Predictions of a model fitted to DFT for known or invented materials

At the ML-r2SCAN meta-GGA level, SrAs2O6 (P-31m) (temperature: 300 K) shows a κ_L (isotopically pure) of 13.5 W m-1 K-1. According to ML-r2SCAN with HSE06 band edges, the Nb5Te4/Si (001) metal-semiconductor junction (remark: this method failed a lab check) has an electron Schottky barrier of 0.44 eV. According to ML-HSE06 hybrid DFT, a (102) slab of BiCu3O4 (P2_1/c) (from the bulk band edges) has an E_vac − E_VBM of 5.60 eV. At the ML-r2SCAN meta-GGA level, ordered Ag2Te0.5S2.5 (P1) shows a bulk modulus B_0 of 27.1 GPa. At the ML-r2SCAN+rVV10 with HSE06 band edges level, a fluorine dopant on a selenium site in Ga8As3PSe12S4 (P2) (defect formation energy minimized over growth conditions) (remark: further charges may be stable) shows a formation energy (E_F = E_g/2) of 1.24 eV. At the ML-r2SCAN+rVV10 level, C22H12F8P6NiO2 (P-1) shows a conduction-band effective mass of 7.7 m_0. At the ML-r2SCAN with HSE06 band edges level, the GdSi2/AlGaSb2 (110) metal-semiconductor junction (remark: this method failed a lab check; 4f levels left out) shows an electron Schottky barrier of 0.46 eV. At the ML-r2SCAN with HSE06 band edges level, a chlorine dopant on a sulfur site in NdCuS2 (P2_1/c) (defect formation energy minimized over growth conditions) (remark: further charges may be stable) shows a formation energy (E_F = E_g/2) of 0.79 eV. According to ML-r2SCAN with HSE06 band edges, a phosphorus antisite on the tellurium site in ZnLaPTe (R3m) (remark: further charges may be stable) has a (0/−) CTL above the VBM of 0.00 eV. At the ML-HSE06 hybrid DFT level, a (120) slab of Zn2ZrMo4N8 (P2/c) (from the bulk band edges) shows an E_vac − E_VBM of 4.13 eV. According to ML-r2SCAN meta-GGA, MgInAgAu2 (C2/c) has an unscreened plasma frequency of 6.63 eV. According to ML-r2SCAN+rVV10, monoclinic MoO2 (10-1)/Cu2GeSe3 (010) (remark: this method failed a lab check) has an interface separation energy of 0.80 J m-2. At the ML-r2SCAN meta-GGA level, CaHAsO4·H2O (Pbcn) shows an isotopically pure average lattice thermal conductivity at 300 K (r2SCAN, BTE) of 2.28 W m-1 K-1. At the ML-HSE06 hybrid DFT level, C12H8CuIN2 (P1) shows a high-frequency relative permittivity of 3.55. According to ML-r2SCAN meta-GGA, Rb2PbCuF6 (Fm-3m) has a ΔH_f of -2.50 eV/atom. At the ML-r2SCAN meta-GGA level, a (0001) slab of SnGeSb2Te4 (P6_3/mmc) shows a work function Φ of 4.33 eV.